Rough figures, taken from calculations and perturbed at random.

Modelling vacancy-assisted diffusion of substitutional N on C sites in C (Fd-3m, No. 227, diamond-cubic, charge state 0, unpaired electrons: 1) with approximate DFT-HSE06, one finds that the three-dimensional migration energy is about 5.85 eV.
Approximate DFT-HSE06 puts the pairing energy (positive means attraction) for neutral pair from neutral constituents for the Sc–Sc complex (Sc_Zr–Sc_Zr) in monoclinic ZrO2 (P2_1/c, No. 14) at about 1.40 eV.
The approximate r2SCAN with HSE06 band edges data give the hole Schottky barrier for the ZnS (110)–Ti3Cu4 interface (remark: this method failed its lab check) as about 3.0 eV.
For a system consisting of Al on Si's site next to Y on Hf's site in HfSiO4 (I41/amd), the approximate PBE0 pairing energy (positive means attraction) for Al_Si¹⁻ + Y_Hf¹⁻ ⇌ (Al_Si–Y_Hf)²⁻ is -0.53 eV.
The approximate DFT-r2SCAN number for the energy of segregation from the silicon interior to the interface of S in place of Ge or Si at the interface of Ge on Si(110) (1.59×10¹⁴ per cm²) is about -0.2 eV.
Question: For the Sb-doped a-Ti0.33Si0.67/Si contact (sample 4, dopant on Si site 2 in plane 2, with 4 Si neighbors), what is the electron barrier height shift in approximate HSE06 + spin-orbit coupling? Answer: about -0.29 eV.
The approximate DFT-HSE06 result for the transition level ε(1-/2-) measured from the VBM of the W–vacancy complex (W_Mo–V_Mo) in molybdenite (MoS2) (P6_3/mmc, No. 194) is 0.24 eV.
